Estimated by a model fitted to DFT

formula  symmetry  system  functional  remark  (+1/0) charge transition level above the VBM [eV]
α-alumina  #167  C–Sn defect pair (C_O–Sn_Al)  ML-predicted HSE06  shallow levels aren't counted  2.84